The reference value for the ML-estimated highest optical phonon frequency of F2 is 999 cm⁻¹.